Machine-learning estimates, not calculations

Cu3Au(111) on Zr-ended SrZrO3(101) (orthorhombic perovskite structure) was studied in ML-r2SCAN+rVV10 (remark: this method failed a lab check: a work of adhesion's change between two substrates), where its work of separation equals 1.05 J/m².
Within ML-r2SCAN+rVV10, Fd3̄m Si(100) on top of P6₃/mmc CuScO₂(112̄0) is found to have a work of separation of 1.52 J/m².
Within ML-r2SCAN+rVV10, R3̄m Ti₈C₅(011̄5) on top of Im3̄m Nb(100) is found to have a work of separation of 3.53 J/m².
P4/nmm ZrSiS(001) on top of Pm3̄m LiTl(110) was studied in ML-r2SCAN+rVV10, where its work of separation equals 0.79 J/m².
Within ML-r2SCAN+rVV10, W(110) on YAlO3(001) (orthorhombic perovskite structure) (remark: this method failed a lab check: a work of adhesion's change between two substrates) is found to have a work of separation of 1.99 J/m².
Within ML-r2SCAN+rVV10, Fd3̄m MgAl₂O₄(100) on top of Pm3̄m CsCl(100) is found to have a work of separation of 1.16 J/m².
Fddd TiSi₂(001) on top of Fm3̄m CdO(100) was studied in ML-r2SCAN+rVV10 (remark: this method failed a lab check: work of separation), where its work of separation equals 1.78 J/m².
Al(001)/ruthenium diboride-structured RuB₂(210) was studied in ML-r2SCAN+rVV10 (remark: this method has passed no lab check, and failed one on pairs that react), where its work of separation equals 2.75 J/m².